Estimates for ideal, clean interfaces

We ran ML-predicted r2SCAN+rVV10 on P4_2/mnm TaO2 (101) with a P4/mmm FeNi (001) overlayer and found that its interfacial work of separation is 3.3 J m-2.
When Cmcm SrSn (111) with a Fm-3m TaN (100) overlayer is calculated with ML-predicted r2SCAN+rVV10, the interfacial work of separation is 1.13 J m-2.